Surrogate-model predictions

## hexagonal NbGe2(10-11)/rhombohedral InSe(0001) stack
ML-r²SCAN+rVV10 results
remark: this method failed a lab check: work of separation
W_sep: 0.4 J m⁻²

## orthorhombic ZrSi(010)/cubic SrS(100) stack
ML-r²SCAN+rVV10 results
remark: this method failed a lab check: work of separation
W_sep: 0.5 J m⁻²

## hexagonal Ti(0001)/orthorhombic Hf3AlN(021) stack
ML-r²SCAN+rVV10 results
W_sep: 4.2 J m⁻²

## tetragonal In(110)/cubic Ba3SnO(100) stack
ML-r²SCAN+rVV10 results
W_sep: 1.4 J m⁻²

## Ta(110) on O-ended PtCoO2(0001) (delafossite structure)
ML-r²SCAN+rVV10 results
remark: this method has passed no lab check, and failed one on pairs that react
W_sep: 5.2 J m⁻²

## rhombohedral RbSmSe2(10-14)/rhombohedral B(10-11) stack
ML-r²SCAN+rVV10 results
W_sep: 1.5 J m⁻²

## Au(001)/rock salt-structured NbC(110) stack
ML-r²SCAN+rVV10 results
remark: this method has passed no lab check, and failed one on pairs that react
W_sep: 2.9 J m⁻²

## orthorhombic FeAl3Si2(001)/cubic Nb3Te(100) stack
ML-r²SCAN+rVV10 results
W_sep: 3.5 J m⁻²

## cubic ZnSe(111)A/hexagonal ZnS(0001)A stack
ML-r²SCAN+rVV10 results
W_sep: 1.2 J m⁻²

## R-3m SrZrN2(10-14) on F-43m BAs(100)
ML-r²SCAN+rVV10 results
W_sep: 2.8 J m⁻²

## Ta(110)/rutile-structured MgF2(101) stack
ML-r²SCAN+rVV10 results
remark: this method failed a lab check: a work of adhesion's change between two substrates
W_sep: 0.9 J m⁻²

## hexagonal Cr2AlC(0001)/cubic CdS(110) stack
ML-r²SCAN+rVV10 results
remark: this method failed a lab check: work of separation
W_sep: 2.4 J m⁻²

## hexagonal YSi2(11-20)/trigonal Ti2O(01-11) stack
ML-r²SCAN+rVV10 results
W_sep: 2.1 J m⁻²

## TaN(10-10) (P-62m)/orthorhombic CrB4(100) stack
ML-r²SCAN+rVV10 results
W_sep: 6.7 J m⁻²

## Pd(001)/Mo-ended A15-structured Mo3Si(110) stack
ML-r²SCAN+rVV10 results
remark: this method has passed no lab check, and failed one on pairs that react
W_sep: 4.7 J m⁻²

## cubic Ti3AlN(110)/orthorhombic LaInO3(100) stack
ML-r²SCAN+rVV10 results
remark: this method failed a lab check: work of separation
W_sep: 3.7 J m⁻²

## cubic Cr(110)/hexagonal SrCuAs(10-10) stack
ML-r²SCAN+rVV10 results
remark: this method failed a lab check: work of separation
W_sep: 1.7 J m⁻²

## P42/mnm RuO2(100) on Fm-3m CaO(100)
ML-r²SCAN+rVV10 results
remark: this method failed a lab check: work of separation
W_sep: 0.6 J m⁻²

## cubic LaH2(110)/InSe(0001) (P6_3/mmc) stack
ML-r²SCAN+rVV10 results
remark: this method failed a lab check: work of separation
W_sep: 1.1 J m⁻²

## P41212 Ti5Si4(101) on I41/amd MoB(001)
ML-r²SCAN+rVV10 results
W_sep: 4.2 J m⁻²

## orthorhombic SrRuO3(010)/tetragonal Ta2Se(001) stack
ML-r²SCAN+rVV10 results
W_sep: 0.8 J m⁻²

## orthorhombic Nb3B4(001)/tetragonal Ca2ZnN2(001) stack
ML-r²SCAN+rVV10 results
remark: this method failed a lab check: work of separation
W_sep: 1.6 J m⁻²

## cubic Ni(110)/tetragonal SrGa4(112) stack
ML-r²SCAN+rVV10 results
W_sep: 3.2 J m⁻²

## Fm-3m Cu(110) on R-3 ScCl3(0001)
ML-r²SCAN+rVV10 results
remark: this method failed a lab check: work of separation
W_sep: 0.4 J m⁻²

## P63/mmc Hf(10-11) on R3m GeTe(11-20)
ML-r²SCAN+rVV10 results
remark: this method failed a lab check: work of separation
W_sep: 2.6 J m⁻²

## orthorhombic NiB(010)/rhombohedral InF3(01-12) stack
ML-r²SCAN+rVV10 results
remark: this method failed a lab check: work of separation
W_sep: 0.6 J m⁻²

## rhombohedral AgScO2(01-12)/cubic Na3OCl(100) stack
ML-r²SCAN+rVV10 results
W_sep: 1 J m⁻²

## trigonal PtSe2(0001)/orthorhombic CaTi2O4(001) stack
ML-r²SCAN+rVV10 results
W_sep: 1.3 J m⁻²

## Na(110)/anti-rutile-structured Ti2N(111) stack
ML-r²SCAN+rVV10 results
remark: this method has passed no lab check, and failed one on pairs that react
W_sep: 1 J m⁻²

## hexagonal LiPd(0001)/W(110) (Pm-3n) stack
ML-r²SCAN+rVV10 results
W_sep: 4.1 J m⁻²

## tetragonal RuO2(100)/orthorhombic PtSi(100) stack
ML-r²SCAN+rVV10 results
W_sep: 2.3 J m⁻²

## cubic Rh2P(111)/orthorhombic BaCu4S3(010) stack
ML-r²SCAN+rVV10 results
remark: this method failed a lab check: work of separation
W_sep: 1 J m⁻²